Machine-learning estimates for materials that may not exist

Within ML-DFT-r2SCAN, the (101) face of orthorhombic NdAu2Si (Pnma, no. 62) is found to have a workfunction of 3.18 eV.

Within ML-DFT-r2SCAN, amorphous aluminum tantalum silicon scandium oxide (Al0.48Ta0.3Si0.17Sc0.05O1.885) (remark: a learned potential made the glass) is found to have a formation energy of -3.05 eV/atom.

Within ML-DFT-r2SCAN, orthorhombic BaCaH4 (Pnma, no. 62) is found to have a hole effective mass m_p* of 1.19 m_0.

cubic PbTe(100) on a cubic TlBr(110) substrate was studied in ML-r2SCAN+rVV10 with HSE06 band edges, where its valence band discontinuity ΔE_v (positive if higher in PbTe) equals 1.20 eV.

Ti on Nb's site in Ba2TmNbO6 (Fm-3m) was studied in ML-r2SCAN with HSE06 band edges (remark: further charges may be stable; 4f levels left out), where its E(-1/0) - E_VBM equals 0.90 eV.

trigonal Ta2C(0001) covered by t-ZrO2(101) was studied in ML-r2SCAN+rVV10 (remark: this method failed a lab check), where its ideal work of separation equals 2.75 J m-2.

rhombohedral AuScS2 (R-3m, no. 166) was studied in ML-DFT-r2SCAN, where its electron effective mass m* equals 0.55 m_0.

The (11-20) face of hexagonal SmTaB4 (P6/mmm, no. 191) was studied in ML-DFT-r2SCAN, where its workfunction equals 3.61 eV.

rhombohedral MgHfS3 (R-3, no. 148) (300 K) was studied in ML-DFT-r2SCAN, where its isotope-pure lattice thermal conductivity (LTC) equals 4.4 W m-1 K-1.

Within ML-r2SCAN+U, the (100) surface of NaCuO2 (P21/m) is found to have an E_vac − E_VBM of 5.71 eV.

Within ML-DFT-r2SCAN, the (10-17) face of rhombohedral Ce3Pr2Zn2Cd3Ag5 (R3m, no. 160) is found to have a workfunction of 3.27 eV.

Mn as a dilute alloying solute in tetragonal Sn (I4_1/amd, no. 141) was studied in ML-DFT-r2SCAN, where its solution enthalpy referenced to the pure solute element equals 0.54 eV.

Cd(0001) on TiAl-ended Ti3AlC(111) (antiperovskite structure) was studied in ML-r2SCAN+rVV10 (remark: this method failed a lab check), where its ideal work of separation equals 2.42 J m-2.

orthorhombic BaHgP14 (Pnma, no. 62) was studied in ML-DFT-r2SCAN, where its electron effective mass m* equals 1.07 m_0.

a-Se-As-Ge-Te (18 at.% As, 17 at.% Ge and 12 at.% Te, balance Se) was studied in ML-r2SCAN+D3 (remark: a learned potential made the glass), where its estimated E_g (without band tails) equals 1.56 eV.

Within an ML model of a dielectric-dependent hybrid + SOC, the junction between SrZr0.75Sn0.25O3 and PbHfO3 (substrate: SrHf0.75Ti0.25O3(001)) (remark: this method failed a lab check) is found to have a conduction band discontinuity ΔE_c (positive if higher in PbHfO3) of -1.56 eV.

ZrRu on amorphous Al2O3 was studied in ML-DFT-r2SCAN (remark: a learned potential made the glass; this method failed a lab check), where its effective work function equals 3.73 eV.

amorphous Ge54Ga20Se26 was studied in ML-DFT-r2SCAN (remark: a learned potential made the glass), where its static relative permittivity ε_r equals 18.9.

The (105) face of tetragonal Zn2AlP5 (I-4, no. 82) (from the bulk band edges) was studied in ML-DFT-HSE06, where its E_vac − E_VBM equals 5.82 eV.

trigonal NaBaGdH6 (P3, no. 143) was studied in ML-DFT-r2SCAN, where its estimated energy gap equals 3.14 eV.

CaLaAgTe3 (Cmcm) was studied in ML-r2SCAN+rVV10, where its hole effective mass m_p* equals 0.68 m_0.

Within ML-DFT-r2SCAN, tetragonal La2IrAl8 (P4/mmm, no. 123) is found to have a ΔH_f of -0.50 eV/atom.

Mn2Bi3S10 (P21/m) was studied in ML-r2SCAN+U, where its ΔH_f equals -0.47 eV/atom.

triclinic Ni5(SeO3)4Cl2 (P-1, no. 2) was studied in ML-r2SCAN+U, where its hole effective mass m_p* equals 9.3 m_0.